Neural-network predictions

Hf₃Be/ZrO₂ interface by ML-r²SCAN (remark: a learned potential made the glass) => unrelaxed work of separation 4.40 J m⁻²
La/Al₂O₃ interface by ML-r²SCAN (remark: a learned potential made the glass) => unrelaxed work of separation 3.19 J m⁻²
PdTa/ZrO₂ interface by ML-r²SCAN (remark: a learned potential made the glass) => unrelaxed work of separation 2.61 J m⁻²
TaPb/Al₂O₃ interface by ML-r²SCAN (remark: a learned potential made the glass) => unrelaxed work of separation 0.27 J m⁻²
Cr₃Ni/SiO₂ interface by ML-r²SCAN (remark: a learned potential made the glass) => unrelaxed work of separation 1.19 J m⁻²
Lu₃Mo/SiO₂ interface by ML-r²SCAN (remark: a learned potential made the glass) => unrelaxed work of separation 3.11 J m⁻²
SbHf/SiO₂ interface by ML-r²SCAN (remark: a learned potential made the glass) => unrelaxed work of separation 0.33 J m⁻²
crystalline WZnC₂/ZrO₂ interface by ML-r²SCAN (remark: a learned potential made the glass) => unrelaxed work of separation 1.59 J m⁻²